# Values estimated by a neural network for known or invented materials

Compound, Space group, Case, Theory, Result
ordered Hf0.6Zr0.4GaIrPd, No. 216, -, ML-r2SCAN, bulk modulus 192 GPa
Nb3HfFe4, No. 47, "Nb–Hf exchange defect, charge: 0", ML-r2SCAN, energy to exchange two nearby atoms -0.10 eV